Surrogate-model predictions

Task: estimate the ML-estimated r2SCAN+rVV10 result for a cubic Ir(110)/tetragonal HgCdTe2(100) [zincblende (110)] junction (remark: this method failed a lab check: work of separation).
Answer: work of separation 2.35 J/m^2

Task: estimate the ML-estimated r2SCAN+rVV10 result for Fm-3m LiCl(100) on Fm-3m NiO(100).
Answer: work of separation 0.5 J/m^2

Q: What does ML-estimated r2SCAN+rVV10 give for an orthorhombic Ca2SnO4(111)/tetragonal TlInSe2(211) junction?
A: The work of separation is 0.89 J/m^2.

Task: estimate the ML-estimated r2SCAN+rVV10 result for a hexagonal Ti2AlN(0001)/tetragonal Hf2Ge(211) junction.
Answer: work of separation 4.06 J/m^2

Task: estimate the ML-estimated r2SCAN+rVV10 result for Pnma Sr3GeO(010) on C2/c LuNbO4(010).
Answer: work of separation 1.16 J/m^2

Q: What does ML-estimated r2SCAN+rVV10 give for Pm-3m ScPt(110) on I4/mmm Sr2ZnN2(001) (remark: this method failed a lab check: work of separation)?
A: The work of separation is 1.16 J/m^2.

Q: What does ML-estimated r2SCAN+rVV10 give for a cubic Ac(110)/rhombohedral KNO3(11-20) junction (remark: this method failed a lab check: work of separation)?
A: The work of separation is 1.09 J/m^2.

Task: estimate the ML-estimated r2SCAN+rVV10 result for a cubic SmRh(100)/cubic ZrO2(110) junction (remark: this method failed a lab check: work of separation).
Answer: work of separation 2.41 J/m^2

Q: What does ML-estimated r2SCAN+rVV10 give for a cubic Fe3Si(110)/cubic Lu2Ti2O7(110) junction (remark: this method failed a lab check: work of separation)?
A: The work of separation is 1.32 J/m^2.

Task: estimate the ML-estimated r2SCAN+rVV10 result for a cubic Cs(100)/cubic Al(100) junction.
Answer: work of separation 0.61 J/m^2

Task: estimate the ML-estimated r2SCAN+rVV10 result for a cubic Be2C(111)/tetragonal Cu2CdGeTe4(103) junction.
Answer: work of separation 0.66 J/m^2

Q: What does ML-estimated r2SCAN+rVV10 give for Fm-3m Ag(110) on Pm-3m Ni3Si(110)?
A: The work of separation is 3.2 J/m^2.

Task: estimate the ML-estimated r2SCAN+rVV10 result for Fd-3m HfMo2(110) on P21/m HfS3(001) (remark: this method failed a lab check: work of separation).
Answer: work of separation 2.87 J/m^2

Q: What does ML-estimated r2SCAN+rVV10 give for Cmcm TiSi2(001) on P4132 Ta3Al2C(100)?
A: The work of separation is 3.45 J/m^2.

Task: estimate the ML-estimated r2SCAN+rVV10 result for a rhombohedral Ti8C5(01-12)/cubic RuAl(100) junction.
Answer: work of separation 6.52 J/m^2

Q: What does ML-estimated r2SCAN+rVV10 give for a rhombohedral Ti5Al2C3(0001)/cubic V(111) junction?
A: The work of separation is 4.02 J/m^2.

Q: What does ML-estimated r2SCAN+rVV10 give for a rhombohedral HgIn(10-14)/tetragonal NbGa3(101) junction?
A: The work of separation is 1.93 J/m^2.

Q: What does ML-estimated r2SCAN+rVV10 give for a tetragonal W2B(101)/cubic LaRu2(110) junction?
A: The work of separation is 5.59 J/m^2.

Q: What does ML-estimated r2SCAN+rVV10 give for Fm-3m PbS(110) on Fd-3m Ge(100)?
A: The work of separation is 1.06 J/m^2.

Task: estimate the ML-estimated r2SCAN+rVV10 result for an orthorhombic Pd3S(001)/trigonal SnS2(0001) junction (remark: this method failed a lab check: work of separation).
Answer: work of separation 1.09 J/m^2

Q: What does ML-estimated r2SCAN+rVV10 give for Au(001) on YTaO4(010) (remark: this method failed a lab check: a work of adhesion's change between two substrates)?
A: The work of separation is 0.61 J/m^2.

Task: estimate the ML-estimated r2SCAN+rVV10 result for a TaN(10-10) (P-6m2)/tetragonal CdZnTe2(100) [zincblende (110)] junction (remark: this method failed a lab check: work of separation).
Answer: work of separation 0.35 J/m^2

Task: estimate the ML-estimated r2SCAN+rVV10 result for a rhombohedral PtCoO2(0001)/hexagonal MoTe2(0001) junction (remark: this method failed a lab check: work of separation).
Answer: work of separation 2.25 J/m^2

Task: estimate the ML-estimated r2SCAN+rVV10 result for TiAl(101) on N-ended TaN(0001) (tungsten carbide structure) (remark: this method has passed no lab check, and failed one on pairs that react).
Answer: work of separation 5.62 J/m^2

Task: estimate the ML-estimated r2SCAN+rVV10 result for a rhombohedral AlF3(01-12)/rhombohedral MgCN2(01-12) junction.
Answer: work of separation 0.86 J/m^2

Task: estimate the ML-estimated r2SCAN+rVV10 result for a hexagonal LiPd(10-11)/cubic RuAl(100) junction.
Answer: work of separation 3.26 J/m^2

Q: What does ML-estimated r2SCAN+rVV10 give for a cubic Cu(100)/tetragonal TiH2(112) junction?
A: The work of separation is 2.26 J/m^2.

Q: What does ML-estimated r2SCAN+rVV10 give for a hexagonal PtSn(10-11)/trigonal La2O3(0001) junction (remark: this method failed a lab check: work of separation)?
A: The work of separation is 1.02 J/m^2.

Task: estimate the ML-estimated r2SCAN+rVV10 result for a tetragonal Zr2Si(001)/orthorhombic V3B4(112) junction.
Answer: work of separation 4.24 J/m^2

Task: estimate the ML-estimated r2SCAN+rVV10 result for Ag(111) on Ti-terminated CaTiO3(010) (remark: this method failed a lab check: a work of adhesion's change between two substrates).
Answer: work of separation 0.8 J/m^2

Task: estimate the ML-estimated r2SCAN+rVV10 result for Fddd TiSi2(001) on R3m Sb2TeSe2(0001) (remark: this method failed a lab check: work of separation).
Answer: work of separation 0.96 J/m^2

Task: estimate the ML-estimated r2SCAN+rVV10 result for a cubic Au(100)/cubic SrMnO3(100) junction (remark: this method failed a lab check: work of separation).
Answer: work of separation 1.38 J/m^2